Machine-learning estimates, not calculations

| Compound | Theory | Remark | Work of separation [J/m²] |
|---|---|---|---|
| film of YGe(001) (Cmcm) on NbSe2(0001) (P6_3/mmc) | ML-predicted r2SCAN+rVV10 | - | 1.33 |
| film of MoN(10-10) (P6_3mc) on Re(0001) (P6_3/mmc) | ML-predicted r2SCAN+rVV10 | - | 4.17 |
| film of NbTe4(111) (P4/mcc) on FeRh(100) (Pm-3m) | ML-predicted r2SCAN+rVV10 | - | 2.42 |
| film of LiPb(11-20) (R-3m) on AlGaN2(100) (Pmc2_1) [wurtzite (11-20)] | ML-predicted r2SCAN+rVV10 | this method failed a lab check: work of separation | 1.12 |
| film of RbHoSe2(10-14) (R-3m) on CdS(110) (F-43m) | ML-predicted r2SCAN+rVV10 | - | 0.62 |
| film of Sr2NI(10-11) (R-3m) on ZnSiN2(100) (Pna2_1) | ML-predicted r2SCAN+rVV10 | - | 0.94 |
| film of Pb(111) (Fm-3m) on Ba4As2O(001) (I4/mmm) | ML-predicted r2SCAN+rVV10 | this method failed a lab check: work of separation | 0.93 |
| I4/mmm MoSi2(001) on R-3m Sb(0001) | ML-predicted r2SCAN+rVV10 | - | 0.84 |
| film of TaO2(110) (P4_2/mnm) on TaAs2(10-1) (C2/m) | ML-predicted r2SCAN+rVV10 | - | 1.13 |
| film of Ge(100) (Fd-3m) on NdSF(001) (P4/nmm) | ML-predicted r2SCAN+rVV10 | - | 0.97 |
| film of Pt3Te4(0001) (R-3m) on Cu(111) (Fm-3m) | ML-predicted r2SCAN+rVV10 | - | 1.49 |
| Pt3Sn(111) deposited on BaO-terminated cubic perovskite-structured BaZrO3(001) | ML-predicted r2SCAN+rVV10 | this method failed a lab check: a work of adhesion's change between two substrates | 0.88 |
| film of Ti2N(110) (P4_2/mnm) on TaO2(100) (P4_2/mnm) | ML-predicted r2SCAN+rVV10 | - | 2.56 |
| Fm-3m PaN(100) on Fm-3m ScSe(100) | ML-predicted r2SCAN+rVV10 | - | 1.2 |
| film of AlN(10-10) (P6_3mc) on Rb2O(100) (Fm-3m) | ML-predicted r2SCAN+rVV10 | - | 0.42 |
| film of MnGa(001) (P4/mmm) on Na3OCl(100) (Pm-3m) | ML-predicted r2SCAN+rVV10 | this method failed a lab check: work of separation | 1.7 |
| film of TbMg(100) (Pm-3m) on Cu2ZnGeTe4(001) (I-4) | ML-predicted r2SCAN+rVV10 | this method failed a lab check: work of separation | 2.79 |
| film of Mg2NF(001) (I4_1/amd) on CuI(110) (F-43m) | ML-predicted r2SCAN+rVV10 | - | 0.47 |
| film of LiBr(100) (Fm-3m) on IrP3(100) (Im-3) | ML-predicted r2SCAN+rVV10 | - | 0.3 |
| film of Pd7Se4(110) (P2_12_12) on ZrNi3(10-10) (P6_3/mmc) | ML-predicted r2SCAN+rVV10 | - | 3.27 |
| film of Ni2Ge(001) (Pnma) on CdZnTe2(112) (P-4m2) [zincblende (110)] | ML-predicted r2SCAN+rVV10 | this method failed a lab check: work of separation | 1.67 |
| P-6m2 WC(10-10) on P4/nmm LaSF(001) | ML-predicted r2SCAN+rVV10 | this method failed a lab check: work of separation | 1.28 |
| film of NbGa3(112) (I4/mmm) on CaF2(110) (Fm-3m) | ML-predicted r2SCAN+rVV10 | this method failed a lab check: work of separation | 0.66 |
| Pm-3m ThTe(111) on Fm-3m DyH2(111) | ML-predicted r2SCAN+rVV10 | - | 1.3 |
| film of V6Si5(011) (Ibam) on TlBiS2(01-12) (R-3m) | ML-predicted r2SCAN+rVV10 | this method failed a lab check: work of separation | 1.67 |
| P42/mnm MoO2(100) on Pmmn Ag3Sn(001) | ML-predicted r2SCAN+rVV10 | - | 0.79 |
| film of MnGa(001) (P4/mmm) on MoS2(0001) (P6_3/mmc) | ML-predicted r2SCAN+rVV10 | this method failed a lab check: work of separation | 1.51 |
| film of As2Te3(100) (C2/m) on SnF4(001) (I4/mmm) | ML-predicted r2SCAN+rVV10 | - | 0.21 |
| film of Ti2O(0001) (P-3m1) on Ti2C(111) (Fd-3m) | ML-predicted r2SCAN+rVV10 | - | 5.42 |
| film of LaMg3(100) (Fm-3m) on Sr4As2O(001) (I4/mmm) | ML-predicted r2SCAN+rVV10 | this method failed a lab check: work of separation | 0.87 |
| film of NaF(100) (Fm-3m) on Ag2SiS3(001) (P2_1/c) | ML-predicted r2SCAN+rVV10 | - | 0.31 |
| film of Bi2Ru2O7(111) (Fd-3m) on Co2B(110) (I4/mcm) | ML-predicted r2SCAN+rVV10 | - | 2.91 |